Estimates for ideal, clean interfaces

With ML-predicted r2SCAN+rVV10, we obtain for tetragonal Fe₂B(211) on top of tetragonal Mo₂N(101) a separation work of 4.87 J m-2.
With ML-predicted r2SCAN+rVV10, we obtain for full-Heusler Co₂MnGe(100) on top of hexagonal Ru(101̄0) a separation work of 5.24 J m-2.
With ML-predicted r2SCAN+rVV10, we obtain for rhombohedral Ni₃Se₂(011̄2) on top of hexagonal TiB₂(101̄1) a separation work of 2.01 J m-2.
With ML-predicted r2SCAN+rVV10, we obtain for Cmmm BiTi8O7(010) on Fd-3m NdMg2(111) a separation work of 1.88 J m-2.